ML-PBEsol predicts that BeCu<sub>2</sub>Mo (Fm-3m, No. 225) has a cell volume per atom of 11.6 Å³/atom.